Machine-learning estimates for real and hypothetical materials

C₄H₄BrKN₂O₃ (space group P2₁/c, monoclinic) by ML-r2SCAN+rVV10 => average electron effective mass 10 m_e
melt-quenched amorphous Si₀.₆₁La₀.₃Ca₀.₀₉OxNy (N/(N+O) = 0.71) by ML-r²SCAN (remark: a learned potential made the glass) => static relative permittivity 15
BaAlTe2O7 (space group Ama2), (010) surface, from the bulk band edges by ML-r²SCAN => VBM depth below vacuum 5.1 eV
melt-quenched amorphous ScOxNy (N/(N+O) = 0.36) by ML-r²SCAN (remark: a learned potential made the glass) => formation energy per atom (ΔE_f) -2.6 eV atom⁻¹
melt-quenched amorphous Al₀.₆₅Si₀.₃₅OxNy (N/(N+O) = 0.13) by ML-HSE06 (remark: a learned potential made the glass) => estimated E_g (with band tails) 4.6 eV
Na₄Si₆Se₇S₇ (space group P3̄1m, trigonal) by ML-r²SCAN => estimated energy band gap 2.8 eV
melt-quenched amorphous Ta₀.₇₁Al₀.₁₂Zn₀.₁₁In₀.₀₆O₂.₁₅₅ by ML-r2SCAN+rVV10 (remark: a learned potential made the glass) => modulus of elasticity in tension 96 GPa
TaYO₂ (space group Fd3̄m, cubic), (331) face by ML-r²SCAN => surface formation energy 1.1 J m⁻²
Al₂Nb₃Ta₃ (space group Pm3̄n, cubic), (100) face by ML-r²SCAN => vacuum work function 4.0 eV
indium(III) phosphide (space group F4̄3m, cubic), phosphorus antisite on the indium site by ML-r²SCAN (remark: further charges may be stable) => trap level E_t − E_v (0/+) 1.1 eV
ZrO2-terminated BaZrO₃(001) (cubic perovskite type) with an Ag(111) overlayer by ML-r2SCAN+rVV10 (remark: this method failed a lab check) => work of separation (WoS) 0.8 J m⁻²
In₀.₅Ga₀.₅As–In₀.₅Al₀.₃₁₂₅Ga₀.₁₈₇₅As₀.₈₁₂₅P₀.₁₈₇₅ heterointerface on AlP₀.₃₇₅Sb₀.₆₂₅(110) by ML-HSE06 + spin-orbit coupling (remark: this method failed a lab check) => conduction band lineup (In₀.₅Al₀.₃₁₂₅Ga₀.₁₈₇₅As₀.₈₁₂₅P₀.₁₈₇₅ measured from In₀.₅Ga₀.₅As) 0.3 eV
LiGdC₂O₆ (space group C2/c, monoclinic), (010) face by ML-r²SCAN => VBM depth below vacuum 7.0 eV
Pnma NiGe(101) on Cmc21 Ca3Ti2O7(100) by ML-r2SCAN+rVV10 (remark: this method failed a lab check) => work of interfacial separation 1.1 J m⁻²
melt-quenched amorphous Al₀.₄₂Hf₀.₂₈Si₀.₂₅Zr₀.₀₅O₁.₇₉ by ML-r2SCAN with HSE06's shift (remark: a learned potential made the glass; this method failed a lab check) => estimated E_g (Tauc) 5.8 eV
InKGe₄Se₆S₄ (space group C222₁, orthorhombic), Inᵢ migration, ion charge: 1, path: the easiest by ML-r2SCAN on a learned potential's paths => migration barrier 0.7 eV